Machine-learning estimates for real and hypothetical materials:

crystal & space group & case & functional & result \\
\hline
C32H16Br2GeB8 & P-1 & - & ML-r2SCAN+rVV10 & me* 2.68 mₑ \\
Mn4GaS2 & Cmcm & (001) surface & ML-r2SCAN+rVV10 & work function Φ 4.29 eV \\